Surrogate-model predictions for real and hypothetical materials.

When β-MoTe₂ (001) grown on cubic SrMg (100) is calculated with ML-r²SCAN+rVV10 (remark: this method failed a lab check), the W_sep is 1.19 J/m2.
When Pnma ScAlO3(100) on F-43m CdSe(110) is calculated with ML-r²SCAN+rVV10 (remark: this method failed a lab check), the W_sep is 0.56 J/m2.
We ran ML-r²SCAN+rVV10 on hexagonal MoP (0001) grown on rhombohedral LaAlO₃ (10-14) (remark: this method failed a lab check) and found that its W_sep is 2.03 J/m2.
We ran ML-r²SCAN+rVV10 on Fm-3m YB12(110) on Fm-3m Pd(111) (remark: this method failed a lab check) and found that its W_sep is 4.44 J/m2.
When I41md NbAs(001) on C2/c BiVO4(010) is calculated with ML-r²SCAN+rVV10 (remark: this method failed a lab check), the W_sep is 2.95 J/m2.
We ran ML-r²SCAN+rVV10 on cubic GaSb (110) grown on triclinic HfZrO₄ (001) [baddeleyite (001)] (remark: this method failed a lab check) and found that its W_sep is 0.59 J/m2.
We ran ML-r²SCAN+rVV10 on orthorhombic HfSi₂ (010) grown on ScCrCO (10-11) (R-3m) (remark: this method failed a lab check) and found that its W_sep is 2.83 J/m2.
When Cmcm Sr2Ta2O7(010) on Cmcm NiB(010), fit 2 is calculated with ML-r²SCAN+rVV10 (remark: this method failed a lab check), the W_sep is 0.80 J/m2.
When orthorhombic NbB (010) grown on rhombohedral CdCN₂ (11-20) is calculated with ML-r²SCAN+rVV10 (remark: this method failed a lab check), the W_sep is 2.67 J/m2.
When hexagonal Hf₅Ge₃ (0001) grown on hexagonal MoP (10-10) is calculated with ML-r²SCAN+rVV10 (remark: this method failed a lab check), the W_sep is 3.74 J/m2.
We ran ML-r²SCAN+rVV10 on I41/amd Sn(110) on Pm-3m BaSnO3(110) (remark: this method failed a lab check) and found that its W_sep is 1.27 J/m2.
We ran ML-r²SCAN+rVV10 on hexagonal TiSe (10-10) grown on cubic LaPb₃ (100) (remark: this method failed a lab check) and found that its W_sep is 1.19 J/m2.
When Fm-3m Ag(100) on Fm-3m YH2(111) is calculated with ML-r²SCAN+rVV10 (remark: this method failed a lab check), the W_sep is 1.57 J/m2.
When cubic Cs₂PtCl₆ (100) grown on orthorhombic CuTe (001) is calculated with ML-r²SCAN+rVV10 (remark: this method failed a lab check), the W_sep is 0.18 J/m2.
When cubic CaF₂ (110) grown on cubic RbI (110) is calculated with ML-r²SCAN+rVV10 (remark: this method failed a lab check), the W_sep is 0.33 J/m2.
When CrB-type NiB (010) grown on hexagonal InGaO₃ (11-20) is calculated with ML-r²SCAN+rVV10 (remark: this method failed a lab check), the W_sep is 1.34 J/m2.
When tetragonal Ta₅Si₃ (110) grown on trigonal Te (10-10) is calculated with ML-r²SCAN+rVV10 (remark: this method failed a lab check), the W_sep is 3.06 J/m2.
When cubic BaSnO₃ (100) grown on orthorhombic BaPd (111) is calculated with ML-r²SCAN+rVV10 (remark: this method failed a lab check), the W_sep is 2.23 J/m2.
We ran ML-r²SCAN+rVV10 on tetragonal CoPt (100) grown on rhombohedral SnSb₂Te₄ (0001) (remark: this method failed a lab check) and found that its W_sep is 1.89 J/m2.
We ran ML-r²SCAN+rVV10 on C49 ZrSi₂ (010) grown on tetragonal TiAl₃ (112) (remark: this method failed a lab check) and found that its W_sep is 3.48 J/m2.
We ran ML-r²SCAN+rVV10 on tetragonal AgAlSe₂ (101) grown on cubic ZnTe (110) (remark: this method failed a lab check) and found that its W_sep is 0.39 J/m2.
When hexagonal LaCu₂ (10-10) grown on cubic BN (110) is calculated with ML-r²SCAN+rVV10 (remark: this method failed a lab check), the W_sep is 1.59 J/m2.
We ran ML-r²SCAN+rVV10 on Fm-3m Rb2TeCl6(100) on P42/nmc TiO2(001) (remark: this method failed a lab check) and found that its W_sep is 0.23 J/m2.
We ran ML-r²SCAN+rVV10 on hexagonal CdS (11-20) grown on hexagonal MoP (10-11) (remark: this method failed a lab check) and found that its W_sep is 1.61 J/m2.